According to ML-DD-r2SCANH with spin-orbit coupling, NZP-type CsHf2P3O12 has an estimated band gap of 9.27 eV. According to ML-GW (G0W0@r2SCAN), CsCeAuSe3 (P4/nmm) has an estimated band gap of 1.46 eV. According to ML-DD-r2SCANH with spin-orbit coupling, ReCrF7 (P2/m) has an estimated band gap of 4.19 eV. According to ML-HSE, La3Y2BiS9 (P-3) has an estimated band gap of 2.80 eV. At the ML-HSE level, WPd2ZnAl5La (P-4m2) shows an estimated band gap of 0.00 eV. At the ML-HSE level, Hf2CeNaS4 (P63/mmc) shows an estimated band gap of 0.00 eV. At the ML-HSE level, CaZnNa4O6 (C2) shows an estimated band gap of 3.75 eV. According to an ML model of an optimally tuned hybrid with spin-orbit coupling, Ca2GeS4 (Pnma) has an estimated band gap of 4.63 eV. At the ML-QSGW level, lead(II) tungstate (I41/a) shows an estimated band gap of 5.76 eV. At the ML-HSE level, NaLiCuAsS4 (I-4) shows an estimated band gap of 2.41 eV. According to ML-HSE, Bi2PdFeHf2 (I-42d) has an estimated band gap of 0.88 eV. At the ML-HSE level, Ta13H15FO2 (P-1) shows an estimated band gap of 0.00 eV. At the ML-HSE level, SrTi8Sn15O32 (Pccn) shows an estimated band gap of 1.98 eV. At the ML-HSE level, ZnIn2O4 (Pnma) shows an estimated band gap of 2.54 eV. At the ML-HSE level, Ca3Cs4I10 (I4/mmm) shows an estimated band gap of 4.72 eV. According to ML-HSE, NbLiRb2S4 (Cm) has an estimated band gap of 3.10 eV.